Approximate values from a learned model:

[ML-r2SCAN+rVV10 with HSE06 band edges] Re(0001) on In2O3(110) (bixbyite structure): electron injection barrier = -0.33 eV
[ML-r2SCAN+rVV10 with HSE06 band edges] Al(111) bonded to K-terminated cubic perovskite-type KMgF3(001): electron injection barrier = 3.66 eV
[ML-r2SCAN+rVV10 with HSE06 band edges] Bi(0001) bonded to fluorite-type PbF2(110): electron injection barrier = 2.53 eV
[ML-r2SCAN+rVV10 with HSE06 band edges] Au(111) bonded to M′-fergusonite-type YTaO4(010): electron injection barrier = 1.93 eV
[ML-r2SCAN+rVV10 with HSE06 band edges] Pt(001) bonded to orthorhombic perovskite-type LaInO3(010): electron injection barrier = 2.39 eV
[ML-r2SCAN+rVV10 with HSE06 band edges] Pd(001) bonded to Hf-terminated orthorhombic perovskite-type SrHfO3(010): electron injection barrier = 3.15 eV
[ML-r2SCAN+rVV10 with HSE06 band edges] Sb(0001) on MgAl2O4(001) (spinel structure): electron injection barrier = 3.76 eV
[ML-r2SCAN+rVV10 with HSE06 band edges] Al(111) bonded to Ca-terminated orthorhombic perovskite-type CaZrO3(010): electron injection barrier = 0.95 eV
[ML-r2SCAN+rVV10 with HSE06 band edges] Cu(001) bonded to fluorite-type SrF2(110): electron injection barrier = 3.85 eV
[ML-r2SCAN+rVV10 with HSE06 band edges] Cd(0001) on BN(0001) (layered boron nitride structure): electron injection barrier = 2.69 eV
[ML-r2SCAN+rVV10 with HSE06 band edges] Au(001) on Hf-ended SrHfO3(101) (orthorhombic perovskite structure): electron injection barrier = 3.12 eV
[ML-r2SCAN+rVV10 with HSE06 band edges] Hf(0001) bonded to bixbyite-type Y2O3(110): electron injection barrier = 1.30 eV
[ML-r2SCAN+rVV10 with HSE06 band edges] Ag(001) on Ga2O3(01−12) (corundum structure): electron injection barrier = 1.26 eV
[ML-r2SCAN+rVV10 with HSE06 band edges] Os(0001) bonded to antifluorite-type Li2O(111): electron injection barrier = 5.40 eV
[ML-r2SCAN+rVV10 with HSE06 band edges] Al(111) on ZrSiO4(101) (zircon structure): electron injection barrier = 1.93 eV
[ML-r2SCAN+rVV10 with HSE06 band edges] K(110) on BaF2(110) (fluorite structure): electron injection barrier = 1.59 eV
[ML-r2SCAN+rVV10 with HSE06 band edges] Rh(001) bonded to rhombohedral perovskite-type LaAlO3(11−20): electron injection barrier = 2.04 eV
[ML-r2SCAN+rVV10 with HSE06 band edges] NiAl(110) bonded to scheelite-type BaWO4(101): electron injection barrier = 2.23 eV
[ML-r2SCAN+rVV10 with HSE06 band edges] Ag(111) bonded to rock salt-type BaO(001): electron injection barrier = 2.05 eV
[ML-r2SCAN+rVV10 with HSE06 band edges] Cr(110) on Hf-ended SrHfO3(010) (orthorhombic perovskite structure): electron injection barrier = 1.89 eV
[ML-r2SCAN+rVV10 with HSE06 band edges] Ni(001) bonded to wolframite-type InTaO4(010): electron injection barrier = 1.78 eV
[ML-r2SCAN+rVV10 with HSE06 band edges] Ag(001) bonded to B-type pentoxide-type Nb2O5(111): electron injection barrier = 0.49 eV
[ML-r2SCAN+rVV10 with HSE06 band edges] Ni(111) bonded to scheelite-type HfGeO4(112): electron injection barrier = 2.89 eV
[ML-r2SCAN+rVV10 with HSE06 band edges] Cr(110) on V2O5(001) (shcherbinaite structure): electron injection barrier = 0.34 eV
[ML-r2SCAN+rVV10 with HSE06 band edges] Au(111) bonded to lithiophosphate-type Li3PO4(110): electron injection barrier = 5.44 eV
[ML-r2SCAN+rVV10 with HSE06 band edges] W(110) bonded to Ca-terminated orthorhombic perovskite-type CaZrO3(010): electron injection barrier = 1.24 eV
[ML-r2SCAN+rVV10 with HSE06 band edges] Tl(0001) bonded to X2 oxyorthosilicate-type Y2SiO5(−111): electron injection barrier = 2.73 eV
[ML-r2SCAN+rVV10 with HSE06 band edges] Os(0001) on CdF2(111) (fluorite structure): electron injection barrier = 0.74 eV
[ML-r2SCAN+rVV10 with HSE06 band edges] Os(0001) on LaGaO3(120) (orthorhombic perovskite structure): electron injection barrier = 2.59 eV
[ML-r2SCAN+rVV10 with HSE06 band edges] Cu3Au(111) on SrF2(110) (fluorite structure): electron injection barrier = 4.25 eV
[ML-r2SCAN+rVV10 with HSE06 band edges] CuAu(101) bonded to andalusite-type Al2SiO5(001): electron injection barrier = 3.89 eV
[ML-r2SCAN+rVV10 with HSE06 band edges] Pt(001) bonded to scheelite-type HfGeO4(001): electron injection barrier = 2.46 eV